Surrogate-model predictions

Within estimated HSE06, the nearest-neighbour configuration of N at an interstitial site and the Lu-on-Hf substitution in monoclinic HfO2 is found to have a complex binding energy, Lu_Hf(-1) + N_i(+1) → Lu_Hf–N_i(0) of 0.55 eV. An aluminum atom occupying a titanium site paired with substitutional molybdenum on the strontium sublattice in tetragonal SrTiO3 was studied in estimated HSE06, where its stabilization energy of the pair in Al_Ti(-1) + Mo_Sr(+3) → Al_Ti–Mo_Sr(+2) equals 0.24 eV.